Surrogate-model predictions

romarchite (OSn), Nb$_{Sn}$–Mo$_{Sn}$ pair; ML-predicted HSE; binding energy E$_{b}$ for Mo$_{Sn}^{0}$ + Nb$_{Sn}^{+1}$ -> (Mo$_{Sn}$-Nb$_{Sn}$)$^{+1}$ (isolated defects minus complex) 0.12 eV
monoclinic HfO2 [P21/c], W on Hf's site next to interstitial Ni; ML-predicted HSE; binding energy E$_{b}$ for W$_{Hf}^{+1}$ + Ni$_{i}^{0}$ -> (W$_{Hf}$-Ni$_{i}$)$^{+1}$ (isolated defects minus complex) 0.56 eV
ZrSiO4 [I41/amd], La on Si's site next to Ta on Zr's site; estimated HSE (remark: shallow levels aren't counted); E(+1/0) - E$_{VBM}$ 1.14 eV
Si, Ni$_{i}$–Cu$_{i}$ pair; ML-predicted HSE; binding energy E$_{b}$ for Cu$_{i}^{0}$ + Ni$_{i}^{0}$ -> (Cu$_{i}$-Ni$_{i}$)$^{0}$ (isolated defects minus complex) 0.18 eV
theta-Al$_{2}$O$_{3}$, Y$_{Al}$–S$_{O}$ pair; ML-HSE (remark: shallow levels aren't counted); E(+3/+2) - E$_{VBM}$ 0.45 eV
monoclinic Ga$_{2}$O$_{3}$, Li$_{i}$–P$_{O}$ pair; estimated HSE; binding energy E$_{b}$ for E$_{F}$ = E$_{v}$ + E$_{g}$/2 (isolated defects minus complex) -0.07 eV
3C-SiC [F-43m], Ag on C's site next to Ga on Si's site; surrogate HSE (remark: shallow levels aren't counted); E$_{CBM}$ - E(0/-1) 0.75 eV
C-type O$_{3}$Sc$_{2}$, F$_{i}$–In$_{Sc}$ pair; ML-estimated HSE (remark: shallow levels aren't counted); acceptor ionization energy (0/-1) 1.23 eV
alpha-quartz O$_{2}$Si, Li$_{Si}$–Cd$_{Si}$ pair; ML-estimated HSE; binding energy E$_{b}$ for Cd$_{Si}^{0}$ + Li$_{Si}^{0}$ -> (Cd$_{Si}$-Li$_{Si}$)$^{0}$ (isolated defects minus complex) 3.73 eV
C [Fd-3m], Hf migration by the vacancy mechanism, diamond-cubic, on C's site, paired with a vacancy of C, charge 0; surrogate HSE; migration barrier 8.23 eV
zircon-type HfO$_{4}$Si, Sn$_{Si}$–B$_{Si}$ pair; surrogate HSE; binding energy E$_{b}$ for neutral defects (isolated defects minus complex) 0.32 eV
GaN, Ga$_{i}$–Li$_{Ga}$ pair; ML-HSE; binding energy E$_{b}$ for n-type limit, E$_{F}$ = E$_{c}$ (isolated defects minus complex) 3.19 eV
wurtzite ZnO [P63mc], Fe on Zn's site next to N on O's site; surrogate HSE (remark: shallow levels aren't counted); E(+3/+1) - E$_{VBM}$ 0.04 eV
GaP, C$_{i}$–Al$_{Ga}$ pair; surrogate HSE; binding energy E$_{b}$ for Al$_{Ga}^{0}$ + C$_{i}^{0}$ -> (Al$_{Ga}$-C$_{i}$)$^{0}$ (isolated defects minus complex) 0.37 eV
c-In$_{2}$O$_{3}$, In$_{i}$–Se$_{O}$ pair; ML-predicted HSE; binding energy E$_{b}$ for Se$_{O}^{+2}$ + In$_{i}^{+3}$ -> (Se$_{O}$-In$_{i}$)$^{+5}$ (isolated defects minus complex) -1.34 eV
ordered zinc-blende GeSi, interstitial Ni (Ni$_{i}$) diffusion, net charge 0; ML-estimated r²SCAN; migration barrier 0.51 eV
hexagonal La2O3 [P-3m1], F on O's site next to interstitial vanadium (V, which isn't a vacancy); ML-estimated HSE (remark: shallow levels aren't counted); E(+1/0) - E$_{VBM}$ 4.44 eV
C-type O$_{3}$Y$_{2}$, O$_{i}$–B$_{Y}$ pair; ML-estimated HSE (remark: shallow levels aren't counted); E(+2/+1) - E$_{VBM}$ 0.96 eV
monoclinic O$_{2}$Zr, O$_{Zr}$–Ge$_{Zr}$ pair; ML-HSE (remark: shallow levels aren't counted); E$_{CBM}$ - E(-1/-2) 1.9 eV
tungstenite (S$_{2}$W) [P6$_{3}$/mmc], Se$_{S}$–N$_{S}$ pair; ML-predicted HSE (remark: shallow levels aren't counted); acceptor ionization energy (0/-1) 0.16 eV
BN [F$\bar{4}$3m], C$_{i}$–Sn$_{B}$ pair; ML-estimated HSE; binding energy E$_{b}$ for Sn$_{B}^{+1}$ + C$_{i}^{0}$ -> (Sn$_{B}$-C$_{i}$)$^{+1}$ (isolated defects minus complex) 0.83 eV
tetragonal SrTiO3 [I4/mcm], Ca on Ti's site next to Hf on Sr's site; estimated HSE; binding energy E$_{b}$ for Ca$_{Ti}^{-2}$ + Hf$_{Sr}^{+1}$ -> (Ca$_{Ti}$-Hf$_{Sr}$)$^{-1}$ (isolated defects minus complex) 0.24 eV
rhombohedral FOY, interstitial Hf (Hf$_{i}$) diffusion, net charge +4; ML-HSE; migration barrier 2.49 eV
HfO$_{4}$Zr [Pc], W$_{Zr}$–Sr$_{Hf}$ pair, an ordered alloy; ML-HSE; binding energy E$_{b}$ for Sr$_{Hf}^{-2}$ + W$_{Zr}^{-1}$ -> (Sr$_{Hf}$-W$_{Zr}$)$^{-3}$ (isolated defects minus complex) -0.1 eV
zinc-blende AsB, interstitial Ru (Ru$_{i}$) diffusion, net charge +4; ML-predicted HSE; migration barrier 2.76 eV
alpha-quartz GeO$_{2}$ [P3$_{1}$21], F$_{i}$–Cu$_{Ge}$ pair; ML-estimated HSE (remark: shallow levels aren't counted); E(-3/-4) - E$_{VBM}$ 4.57 eV
AsGa, Mo$_{Ga}$–C$_{As}$ pair; surrogate HSE; binding energy E$_{b}$ for C$_{As}^{-1}$ + Mo$_{Ga}^{+2}$ -> (C$_{As}$-Mo$_{Ga}$)$^{+1}$ (isolated defects minus complex) 0.64 eV
Ge, diffusion of Ge-site Sb via Ge vacancies, doubly negative; ML-HSE; migration barrier 0.91 eV
CuAu-I ordered InGaAs2 [P-4m2], Ta on Ga's site next to interstitial H, an ordered alloy; estimated HSE (remark: shallow levels aren't counted); E(+3/+2) - E$_{VBM}$ 0.08 eV
MgO, Ti$_{Mg}$–Al$_{Mg}$ pair; ML-predicted HSE; binding energy E$_{b}$ for Al$_{Mg}^{+1}$ + Ti$_{Mg}^{0}$ -> (Al$_{Mg}$-Ti$_{Mg}$)$^{+1}$ (isolated defects minus complex) 0.07 eV
TeZn, Fe$_{i}$–N$_{Te}$ pair; ML-HSE; binding energy E$_{b}$ for E$_{F}$ = E$_{v}$ + E$_{g}$/2 (isolated defects minus complex) 0.45 eV
wurtzite AlN [P63mc], Mo on Al's site next to Zn on Al's site; surrogate HSE (remark: shallow levels aren't counted); E(+1/0) - E$_{VBM}$ 2.42 eV